ML-r²SCAN+rVV10 predicts that Ca2Cu3O5 (No. 65) has an electron effective mass m* of 2.00 m0.
ML-r²SCAN+U predicts that Zn5Sb(WO4)6 (No. 1) has an electron effective mass m* of 5.1 m0.
ML-r2SCAN predicts that Li2TlTmO4 (No. 69) has an electron effective mass m* of 0.42 m0.
ML-r²SCAN+rVV10 gives RbKAuBi (No. 11) an electron effective mass m* of 0.32 m0.
ML-r²SCAN+rVV10 predicts that FrTl5Cl6 (No. 12) has an electron effective mass m* of 0.51 m0.
ML-r2SCAN gives C8H14AgNO5S (P-1) an electron effective mass m* of 5.3 m0.
ML-r²SCAN+rVV10 predicts that Np3VTeSe3I4 (No. 119) has an electron effective mass m* of 5.5 m0.
ML-r2SCAN predicts that BaDyAl3InO7 (No. 2) has an electron effective mass m* of 0.94 m0.
ML-r²SCAN+rVV10 predicts that CdGa3Sn6H14N13O5 (No. 5) has an electron effective mass m* of 0.33 m0.
ML-r²SCAN+rVV10 predicts that CsYMnSe3 (No. 63) has an electron effective mass m* of 2.53 m0.
ML-r²SCAN+rVV10 predicts that C14H26CdN2O14S2 (P-1) has an electron effective mass m* of 7.5 m0.
ML-r2SCAN gives CsNa3LiB4IO11 (P-1) an electron effective mass m* of 2.40 m0.
ML-r2SCAN predicts that La4CdHgPd2O12 (No. 14) has an electron effective mass m* of 1.91 m0.
ML-r2SCAN gives BaCaSnO4 (Cmcm) an electron effective mass m* of 0.39 m0.
ML-r2SCAN gives LiTaO2 (No. 194) an electron effective mass m* of 2.02 m0.
ML-r²SCAN+rVV10 gives AgGaTeS (Cc) an electron effective mass m* of 0.132 m0.
ML-r²SCAN+U gives Na2MnV4O12 (No. 14) an electron effective mass m* of 11.0 m0.
ML-r²SCAN+rVV10 predicts that Rb2BaCaAs2 (Pm-3m) has an electron effective mass m* of 0.252 m0.
ML-r²SCAN+rVV10 predicts that NaMoGeP3 (No. 156) has an electron effective mass m* of 0.44 m0.
ML-r²SCAN+U gives SrMn(SF4)2 (No. 147) an electron effective mass m* of 7.7 m0.
ML-r2SCAN gives Ba2NaSnO3F4 (P-1) an electron effective mass m* of 6.1 m0.
ML-r2SCAN predicts that TbGeSe3 (No. 148) has an electron effective mass m* of 0.54 m0.
ML-r2SCAN predicts that Na2SnN2 (No. 164) has an electron effective mass m* of 0.190 m0.
ML-r²SCAN+rVV10 gives TlSc5Te8 (No. 2) an electron effective mass m* of 0.82 m0.
ML-r2SCAN predicts that K3HPo (No. 221) has an electron effective mass m* of 0.40 m0.
ML-r²SCAN+U predicts that RbVFe5OF14 (No. 107) has an electron effective mass m* of 31 m0.
ML-r²SCAN+rVV10 gives LiMg2GaS4 (No. 121) an electron effective mass m* of 0.36 m0.
ML-r²SCAN+rVV10 predicts that Al5Sb4P (C2) has an electron effective mass m* of 0.35 m0.
ML-r²SCAN+rVV10 gives CdIn31P31Te (No. 160) an electron effective mass m* of 0.089 m0.
ML-r²SCAN+rVV10 gives Cs3OF (R-3m) an electron effective mass m* of 0.42 m0.
ML-r2SCAN predicts that Ac3YFe4N8 (R3m) has an electron effective mass m* of 2.55 m0.
ML-r²SCAN, without spin-orbit coupling, over all directions predicts that Ag2BeSiS4 (No. 82) has an electron effective mass m* of 0.276 m0.